In0.5Ga0.5As0.5P0.5/In0.5Al0.1875Ga0.3125As0.8125P0.1875 heterostructure, (001) orientation, at the in-plane lattice constant of GaAs by ML-HSE06 + spin-orbit coupling (remark: this method failed a lab check) -> hole barrier from the first layer into the second -0.09 eV